# Values estimated by a neural network for real and hypothetical materials (not calculations)

[ML-r2SCAN+rVV10 with HSE06 band edges] 1L BiOBr supported on AuIn2 (111) (remark: this method failed a lab check): Φ_Bn = -0.41 eV